Estimates for ideal, clean interfaces

When the orthorhombic CoB(001)/rhombohedral CdCl2(0001) interface is calculated with ML-r²SCAN+rVV10 (remark: this method failed a lab check: work of separation), the work of separation (WoS) is 0.39 J m-2.
We ran ML-r²SCAN+rVV10 on the monoclinic MoO2(10-1)/cubic ScAl3(111) interface and found that its work of separation (WoS) is 2.81 J m-2.
We ran ML-r²SCAN+rVV10 on R-3m HgIn(11-20) on P42/mnm GeO2(100) (remark: this method failed a lab check: work of separation) and found that its work of separation (WoS) is 0.58 J m-2.
When the cubic Ca3SnO(100)/rhombohedral AlF3(01-12) interface is calculated with ML-r²SCAN+rVV10, the work of separation (WoS) is 1.24 J m-2.
We ran ML-r²SCAN+rVV10 on the orthorhombic PtO2(100)/chalcopyrite CuInTe2(110) interface and found that its work of separation (WoS) is 1.48 J m-2.
We ran ML-r²SCAN+rVV10 on the hexagonal MoN(10-10)/cubic C(100) interface (remark: this method failed a lab check: work of separation) and found that its work of separation (WoS) is 5.83 J m-2.
We ran ML-r²SCAN+rVV10 on the orthorhombic Mo2C(010)/cubic TmMg(110) interface and found that its work of separation (WoS) is 3.7 J m-2.
We ran ML-r²SCAN+rVV10 on the hexagonal Zr5Si3(0001)/rhombohedral Sb2TeSe2(0001) interface (remark: this method failed a lab check: work of separation) and found that its work of separation (WoS) is 2.29 J m-2.